formula & space group & case & functional & remark & result \\
\hline
Sr4AlTaO8 & P21/c & (010) surface, from the bulk band edges & ML-r2SCAN & - & ionisation energy 3.77 eV \\
Hg$_{0.625}$Zn$_{0.375}$Se$_{0.0625}$Te$_{0.9375}$/Cd$_{0.3125}$Hg$_{0.6875}$Te interface, coherently strained to (110)-oriented Hg$_{0.4375}$Mg$_{0.5625}$Te & - & - & ML-HSE06 with spin–orbit coupling & this method failed a lab check & barrier height for holes going from Hg$_{0.625}$Zn$_{0.375}$Se$_{0.0625}$Te$_{0.9375}$ to Hg$_{0.6875}$Cd$_{0.3125}$Te -0.05 eV \\
non-crystalline Si$_{0.52}$La$_{0.41}$Sr$_{0.07}$O$_{1.72}$ & - & - & ML-r2SCAN & a learned potential made the glass & static dielectric constant ε$_0$ 12.8 \\
Bi$_2$O$_3$ & R-3, rhombohedral & (01-12) surface & ML-r2SCAN & - & E$_{surf}$ 0.19 J/m² \\